ML-r2SCAN+rVV10 predicts that the (131) surface of monoclinic Li₉SnBi₃Te₁₀S in C2/m has a surface energy of 0.34 J m-2.
ML-r²SCAN gives the (112) surface of tetragonal Sr₈P₅Se in I4̄ a surface energy of 0.65 J m-2.